# Properties predicted by machine learning for possibly hypothetical materials

Crystal; Space group; Method; ε_2^inter(1.5 eV)
MgCr₂C; R3̄m, rhombohedral; ML-r2SCAN; 25.6
La₇In₇Ga₇GePt₁₂; P4/mmm, tetragonal; ML-r2SCAN; 19.4